In0.4375Al0.0625Ga0.5As0.5P0.5/Si0.90625Ge0.09375 on In0.0815Ga0.9185As(001)
functional: ML-HSE06 + SOC
estimated Eg(In0.4375Al0.0625Ga0.5As0.5P0.5): 1.40 eV

AlAsSb (Sb fraction 0.9375)/HgSTe (Te fraction 0.375) heterostructure (substrate: GaSb(110))
functional: ML-HSE06 + SOC
estimated Eg(AlAs0.0625Sb0.9375): 1.49 eV

In0.5Ga0.5As0.5625P0.4375/Ge heterostructure (substrate: GaAs(001))
functional: ML-HSE06 + SOC
estimated Eg(In0.5Ga0.5As0.5625P0.4375): 1.22 eV

Al0.625Ga0.375As0.875Sb0.125/SiGe (Ge fraction 0.6875) heterostructure (substrate: GaAs(001))
functional: ML-HSE06 + SOC
estimated Eg(Al0.625Ga0.375As0.875Sb0.125): 1.62 eV

AlGaSb (Al fraction 0.3125)/In0.625Al0.0625Ga0.3125As heterostructure (substrate: In0.6875Ga0.3125As(001))
functional: ML-HSE06 + SOC
estimated Eg(Al0.3125Ga0.6875Sb): 0.93 eV

AlSb/InGaSb (In fraction 0.3125) heterostructure (substrate: AlSb(001))
functional: ML-HSE06 + SOC
estimated Eg(AlSb): 1.53 eV

SiGe (Ge fraction 0.625)/Zn0.8125Cd0.0625Mg0.125Se heterostructure (substrate: Zn0.875Cd0.125Se(001))
functional: ML-HSE06 + SOC
estimated Eg(Si0.375Ge0.625): 0.80 eV

MgSTe (Te fraction 0.6875)/AlAsSb (Sb fraction 0.625) heterostructure (substrate: Hg0.1875Cd0.8125S(110))
functional: ML-HSE06 + SOC
estimated Eg(MgS0.3125Te0.6875): 2.19 eV